Estimated by a model fitted to DFT

Crystal  Case  Functional  Association energy (Be_Si⁻ + vanadium_Si⁰ → (Be_Si-vanadium_Si)⁻, isolated defects minus complex) [eV]
4H-SiC  silicon-site beryllium paired with silicon-site vanadium  estimated HSE  1.14